# Neural-network predictions

| compound | symmetry | system | method | remark | result |
|---|---|---|---|---|---|
| tetragonal ZnHg2MgSe4 | I-42m | point defect H_i | an ML model of the study of a defect (r²SCAN+rVV10, against HSE06's band edges) | further charges may be stable | formation energy of the defect with the Fermi level at mid-gap, under growth conditions that favour it 1.04 eV |
| CdAlSbTe | R3m | Cd vacancy, in the growth that favours it most | ML-r²SCAN+rVV10 with HSE06 band edges | further charges may be stable | defect formation energy with E_F halfway between the VBM and CBM 0.96 eV |
| tetragonal bismuth copper oxyselenide | P4/nmm | point defect Co_Cu | an ML model of the study of a defect (r²SCAN, against HSE06's band edges) | further charges may be stable | formation energy of the defect with the Fermi level at mid-gap, under growth conditions that favour it 0.62 eV |
| Bi2Al4O9 | Pbam | Pb on Bi's site | an ML model of the study of a defect (r²SCAN, against HSE06's band edges) | further charges may be stable | formation energy of the defect with the Fermi level at mid-gap, under growth conditions that favour it 0.34 eV |
| tetragonal ordered Cd0.5Zn0.5Te | I-42d | point defect In_Cd, defect formation energy minimized over growth conditions | ML-r²SCAN+rVV10 with HSE06 band edges | further charges may be stable | defect formation energy with E_F halfway between the VBM and CBM 0.20 eV |
| RbSmSe2 | R-3m | interstitial Sm, in the growth that favours it most | ML-r²SCAN+rVV10 with HSE06 band edges | further charges may be stable | defect formation energy with E_F halfway between the VBM and CBM 1.50 eV |
| orthorhombic ordered Sb2Se1.5S1.5 | Pmc2_1 | point defect Ir_i, defect formation energy minimized over growth conditions | ML-r²SCAN+rVV10 with HSE06 band edges | further charges may be stable | defect formation energy with E_F halfway between the VBM and CBM 1.76 eV |
| barytocalcite barium calcium carbonate | - | point defect Li_Ca, defect formation energy minimized over growth conditions | ML-r²SCAN with HSE06 band edges | further charges may be stable | defect formation energy with E_F halfway between the VBM and CBM -0.76 eV |
| monoclinic ScBiRb2Po6 | P2_1/c | point defect H_i | an ML model of the study of a defect (r²SCAN, against HSE06's band edges) | further charges may be stable | formation energy of the defect with the Fermi level at mid-gap, under growth conditions that favour it 1.43 eV |
| triclinic Al4Sr3O9 | P-1 | point defect Sc_Sr, defect formation energy minimized over growth conditions | ML-r²SCAN with HSE06 band edges | further charges may be stable | defect formation energy with E_F halfway between the VBM and CBM -0.28 eV |
| Sm2Ti2O5S2 | I4/mmm | Hf on Sm's site, in the growth that favours it most | ML-r²SCAN with HSE06 band edges | further charges may be stable | defect formation energy with E_F halfway between the VBM and CBM -0.18 eV |
| orthorhombic ordered CdTe0.25Se0.75 | Pmm2 | point defect As_Te | an ML model of the study of a defect (r²SCAN+rVV10, against HSE06's band edges, with one trapped carrier's self-interaction removed) | further charges may be stable | formation energy of the defect with the Fermi level at mid-gap, under growth conditions that favour it 0.69 eV |